Approximate values from a learned model for possibly hypothetical materials.

When substitutional Na on the Ba site in BaBiO$_{6}$Sb (P-31c) is calculated with ML-DD-RSH-CAM (remark: further charges may be stable), the trap level E$_{t}$ − E$_{v}$ (0/−1) is 2.22 eV.